Rough figures, taken from calculations and perturbed at random.

Note on H as an interstitial at the interface of Si0.75Ge0.25 on Si(001) (0.84×10¹⁴ per cm²) (remark: the alloy is an ordered stand-in): segregation energy (from the interior of Si0.75Ge0.25) with approximate DFT (r2SCAN) is about 0.01 eV.
This section concerns interstitial H at the Si0.5Ge0.5/Si(110) interface (1.19×10¹⁴ cm⁻²) (remark: the alloy is an ordered stand-in), whose segregation energy (from the interior of Si) in approximate hybrid DFT (HSE06) is 0.08 eV.
For a substitutional Mg impurity (Ga or In site) at the In0.5Ga0.5P/GaAs(001) interface (0.78×10¹⁴ cm⁻²), the approximate DFT (r2SCAN) segregation energy (from the interior of In0.5Ga0.5P) is -0.06 eV.
The segregation energy (from the interior of Si) for a substitutional Bi impurity (Ge or Si site) at the Ge-on-Si(111) interface (1.95×10¹⁴ cm⁻²), according to approximate hybrid DFT (HSE06), is about 0.02 eV.
[approximate DFT (r2SCAN)] The segregation energy (from the interior of Si0.75Ge0.25) for In substituting for Ge or Si at the Si/Si0.75Ge0.25(001) interface (1.66×10¹⁴ cm⁻²) (remark: the alloy is an ordered stand-in) is -0.04 eV.
Based on approximate hybrid DFT (HSE06), the segregation energy (from the interior of InP) for a substitutional Sb impurity (As or P site) at the In0.5Al0.5As/InP(001) interface (1.43×10¹⁴ cm⁻²) is estimated at -0.02 eV.
In this work, the segregation energy (from the interior of In0.5Al0.5P) for Bi substituting for P at the In0.5Al0.5P/In0.5Ga0.5P(001) heterointerface (1.55×10¹⁴ cm⁻²) at the approximate hybrid DFT (HSE06) level is about -0.2 eV.
Turning to Cu as an interstitial at the interface of Si0.5Ge0.5 on Si(001) (1.69×10¹⁴ per cm²) (remark: another sort of site lies lower; the alloy is an ordered stand-in), the approximate DFT (r2SCAN) segregation energy (from the interior of Si) amounts to about 0.0 eV.
Estimated segregation energy (from the interior of Si0.75Ge0.25) for H as an interstitial at the interface of Si on Si0.75Ge0.25(001) (0.83×10¹⁴ per cm²) (remark: the alloy is an ordered stand-in) (approximate DFT (r2SCAN)): about 0.0 eV.
Note on substitutional P on Ge or Si sites at the Si0.5Ge0.5/Si(001) interface (1.69×10¹⁴ cm⁻²) (remark: the alloy is an ordered stand-in): segregation energy (from the interior of Si) with approximate DFT (r2SCAN) is about -0.02 eV.
